These calculated values have been blurred a little, so none is exact.

Approximate HSE06+SOC | In0.625Ga0.375As0.5625P0.4375/In0.8125Al0.1875As0.25P0.75 on InP(001) | ΔE$_{c}$ (second layer relative to the first layer) | about 0.29 eV
For the KTaO$_{3}$/LaAl$_{0.5}$Y$_{0.5}$O$_{3}$ heterojunction on a (001) SrSnO$_{3}$ substrate (remark: this method failed a lab check: barrier for electrons), the ΔE$_{c}$ (second layer relative to the first layer) expected from approximate dielectric-dependent hybrid+SOC is 2.8 eV.
If approximate HSE06+SOC is used for GaAs0.9375P0.0625/AlAs0.125P0.875 on GaP0.8125Sb0.1875(001), the resulting ΔE$_{c}$ (second layer relative to the first layer) is -0.4 eV.
Checked the approximate HSE06+SOC ΔE$_{c}$ (second layer relative to the first layer) for the Al$_{0.3125}$Ga$_{0.6875}$As/In$_{0.0625}$Al$_{0.5625}$Ga$_{0.375}$As$_{0.75}$P$_{0.25}$ heterojunction on a (001) GaAs substrate and got about 0.05 eV.
Approximate HSE06+SOC | the GaAs$_{0.8125}$Sb$_{0.1875}$/Zn$_{0.5625}$Cd$_{0.4375}$S heterojunction on a (110) Ge substrate (remark: this method failed a lab check: barrier for electrons) | ΔE$_{c}$ (second layer relative to the first layer) | -0.2 eV
Checked the approximate HSE06+SOC ΔE$_{c}$ (second layer relative to the first layer) for the Al$_{0.0625}$Ga$_{0.9375}$As$_{0.5}$Sb$_{0.5}$/In$_{0.4375}$Al$_{0.5625}$As$_{0.8125}$Sb$_{0.1875}$ heterojunction on a (001) AlP$_{0.3125}$Sb$_{0.6875}$ substrate and got 0.14 eV.
As for the MgSe$_{0.75}$Te$_{0.25}$/ZnTe heterojunction on a (001) ZnTe substrate, the ΔE$_{c}$ (second layer relative to the first layer) with approximate HSE06+SOC comes out at 0.22 eV.
